Surrogate-model predictions

film of MoO₂(101) [P4₂/mnm] on YGa₂(0001) [P6/mmm]
functional: ML-estimated r2SCAN+rVV10
work of separation W_sep: 3.32 J/m2